Estimates for ideal, clean interfaces

cubic NdZn (110) covered by tetragonal Nb₄N₅ (100) | ML-predicted r2SCAN+rVV10 | interface separation energy: 2.39 J m-2